monoclinic BFSe in No. 6 by ML-HSE06 → high-frequency dielectric constant 3.85
MgBaTe2 in P2/c by ML-HSE06 → high-frequency dielectric constant 5.76
monoclinic Cd2S3Sr2Te in No. 5 by ML-HSEsol → high-frequency dielectric constant 4.96
monoclinic C17H11ClO2 in No. 8 by ML-r2SCAN → high-frequency dielectric constant ε∞ (r2SCAN) 3.17
Cu2MgGeTe4 in P2 by ML-HSE06 → high-frequency dielectric constant 10.0
trigonal CuKSe3Ti in No. 143 by ML-r²SCAN and PBEsol+U → high-frequency dielectric constant 13.0
orthorhombic BeF4Li2 in No. 63 by ML-HSE06 → high-frequency dielectric constant 1.90
monoclinic Ge2S8Sb6Se5 in No. 7 by ML-HSE06 → high-frequency dielectric constant 8.5
Bi2RuMnO6 in R3 by ML-r²SCAN+U and HSE06 → high-frequency dielectric constant 7.49
YHgB15H24 in Cc by ML-r2SCAN → high-frequency dielectric constant ε∞ (r2SCAN) 3.38
monoclinic CuLa2O6Ti in No. 8 by ML-r²SCAN+U and HSE06 → high-frequency dielectric constant 4.75
hexagonal CaHfO9Sn3 in No. 188 by ML-r2SCAN → high-frequency dielectric constant 3.69
tetragonal GaGd3Ni2O8 in No. 76 by ML-r²SCAN+U and HSE06 → high-frequency dielectric constant 4.33
monoclinic Ag2Na2PaTe4 in No. 12 by ML-r2SCAN → high-frequency dielectric constant ε∞ (r2SCAN) 7.72
triclinic B2HgRb2S2Se3 in No. 2 by ML-r2SCAN → high-frequency dielectric constant 4.04
monoclinic C4KN14Sr11Ti in No. 13 by ML-r2SCAN → high-frequency dielectric constant 4.73
triclinic BGaLa2O6 in No. 2 by ML-r2SCAN → high-frequency dielectric constant 4.11
monoclinic Cs8PtRh3 in No. 7 by ML-r2SCAN → high-frequency dielectric constant 6.95
trigonal GaH2N in No. 156 by ML-HSE06 → high-frequency dielectric constant 3.60
cubic CrF6FrTl2 in No. 225 by ML-HSE06 → high-frequency dielectric constant 2.87
orthorhombic CsKPo in No. 62 by ML-HSE06 → high-frequency dielectric constant 4.14
Fr2ZnS2 in Ibam by ML-r²SCAN and r²SCAN+rVV10 → high-frequency dielectric constant 4.03
rhombohedral CaH8MgNa4 in No. 166 by ML-HSE06 → high-frequency dielectric constant 2.98
orthorhombic Gd4Ge3HfN4O8 in No. 62 by ML-r2SCAN → high-frequency dielectric constant 4.89